Calculated results with some random noise added

monoclinic HfO2 (P21/c), S on O's site next to interstitial O by approximate HSE (remark: S_O–O_i(0) has rearranged away from the named sites) → binding energy of the complex (neutral pair from neutral constituents, > 0 is attractive) 2.45 eV